Values estimated by a neural network

Zn(0001)/B13C2(0001) interface; ML-r2SCAN+rVV10 (remark: this method failed a lab check); work per unit area to separate the interface into two free surfaces: 2.37 J/m2
amorphous S87Al13 oxide; ML-r2SCAN+rVV10 (remark: a learned potential made the glass); Young modulus: 42.5 GPa
YNbCo2Sb2 (space group Pmn21), V on Co's site; ML-DD-RSH-CAM (remark: further charges may be stable); donor level (+/0) above Ev: 0.51 eV
CaCoAs2O7 (space group P21/c); ML-r2SCAN+U; estimated band gap: 3.23 eV
P63/mmc MoSe2(0001) on Pca21 ZrO2(100); ML-r2SCAN+rVV10 (remark: this method failed a lab check); work per unit area to separate the interface into two free surfaces: 0.40 J/m2
F3 In1(0001) slab (space group R-3c, #167), from the bulk band edges; ML-HSE; ionization potential (IP): 12.06 eV
NaAsTe (space group R-3); ML-r²SCAN; estimated band gap: 1.25 eV
Ni1 Pt4 S5 (space group P4_2/mmc, #131), temperature: 300; ML-r²SCAN; isotopically pure average lattice thermal conductivity at room temperature (r2SCAN, BTE): 45 W/m·K
Os3Ti/a-SiO2 gate stack; ML-r²SCAN (remark: a learned potential made the glass; this method failed a lab check); eWF: 4.24 eV
Al5 As3 S1(21-32) slab (space group P6_3/mcm, #193); ML-GGA-PBEsol; surface formation energy: 0.51 J/m2
Hg1 In4 Mg1 S8 (space group P-1, #2), neutral V_S center, S-rich; ML-r2SCAN+rVV10; defect formation energy: 1.59 eV
Al3 Ca2 Zn5 (space group P-4m2, #115); ML-r²SCAN; E_form: -0.26 eV/atom